Rough figures, taken from calculations and perturbed at random.

For the pair binding energy (neutral defects, isolated defects minus complex) for the (V_Hf–Ta_Hf) defect complex in hafnium zirconate (Pc, No. 7, alloy with ordered site occupancy) (remark: the host may rearrange around Ta_Hf–v_Hf(0); v_Hf(0) can rearrange into a lower defect; the host may rearrange around v_Hf(0); v_Hf can rearrange into a lower defect), the approximate hybrid DFT (HSE06) value is 3.20 eV.
In approximate r²SCAN+rVV10 with HSE06 band edges, the valence band offset of the bottom layer with respect to the top layer associated with the LaOBr/ZrSeS vdW heterojunction (remark: this method failed a lab check: barrier for holes) is about 1.3 eV.
The approximate r²SCAN with HSE06 band edges data give the hole injection barrier for FeNb on amorphous ZrO2 (remark: a learned potential made the glass; doubtful) as about 3.87 eV.
As for monolayer antimonene on Al(100), the work per unit area to rigidly separate the interface with approximate r²SCAN+rVV10 comes out at 0.6 J/m^2.
If approximate r²SCAN+rVV10 with HSE06 band edges is used for the ZnPS3/WSi2N4 vdW heterojunction, the resulting conduction band offset of the top layer with respect to the bottom layer is about 0.10 eV.
For Zr(10-10) on top of TaAs(101), the work of separation expected from approximate r²SCAN+rVV10 is about 4.03 J/m^2.
For a system consisting of Tl_Ge or Tl_Si at the Si0.5Ge0.5/Si(001) interface (1.69 × 10¹⁴ atoms per square centimeter) (remark: the alloy is an ordered stand-in), the approximate DFT (r2SCAN) segregation energy from bulk Si0.5Ge0.5 is 0.08 eV.
Checked the approximate DFT (r2SCAN) pair binding energy ((Ge_Si-H_i)′′′ from Ge_Si′′ + H_i′, isolated defects minus complex) for the (H_i–Ge_Si) defect complex in beta-trisilicon tetranitride (remark: some electrons of Ge_Si–H_i(-3) may be the host's own) and got about -0.93 eV.
Turning to C on N's site next to Mg on B's site in h-BN (P63/mmc) (remark: C_N–Mg_B(-2) has rearranged away from the named sites), the approximate DFT (r2SCAN) pair binding energy ((C_N-Mg_B)′′ from C_N′ + Mg_B′, isolated defects minus complex) amounts to about 0.14 eV.
Checked the approximate hybrid DFT (HSE06) pair binding energy ((B_Si-C_N)× from B_Si× + C_N×, isolated defects minus complex) for the (C_N–B_Si) defect complex in sinoite (disilicon dinitride oxide) (remark: B_Si–C_N can rearrange into a lower defect) and got 1.09 eV.
As for Al for Ge in plane 3 (site 4, with 3 Ge and 1 Si as neighbours) at a contact of amorphous Ti0.62(Si,Ge)0.38 on Si0.5Ge0.5, sample 2, the ΔSBH for electrons with approximate HSE06 (Ansatz, unrelaxed, k points: 2) comes out at 0.54 eV.
Checked the approximate DFT (r2SCAN) ΔE relative to the closest pair (lowest found, q = +1, d = 3.73 Å) for Ge on Ga's site next to P on N's site in wurtzite GaN (P63mc) and got about 0.3 eV.
Entry for Cu3Ru/amorphous ZrO2 (remark: a learned potential made the glass): approximate DFT (r2SCAN) unrelaxed Wad = 1.5 J/m^2.
For the charge-state transition level (2−/0) referenced to the VBM of the (Al_Zr–Al_Zr) defect complex in hafnium zirconate (Pc, No. 7, alloy with ordered site occupancy) (remark: the host may rearrange around Al_Zr–Al_Zr(0)), approximate PBE0 yields 2.18 eV.
Approximate hybrid DFT (HSE06) | the (Cl_O–C_O) defect complex in α-aluminum(III) oxide (R-3c, No. 167) (remark: C_O–Cl_O(+7) has rearranged away from the named sites; C_O–Cl_O(+7) may not be converged; the host may rearrange around C_O–Cl_O(+7); C_O(+6) may not be converged) | pair binding energy ((C_O-Cl_O)••••••• from C_O•••••• + Cl_O•, isolated defects minus complex) | -2.31 eV
The table lists the approximate r²SCAN (VASP, relaxed) segregation energy ΔE_seg vs. bulk for In substituting for Si on the film side of the interface between Si and amorphous Ti0.50Si0.50 (sample 3, site 1, coordinated by 4 Ti and 3 Si) as -0.7 eV.
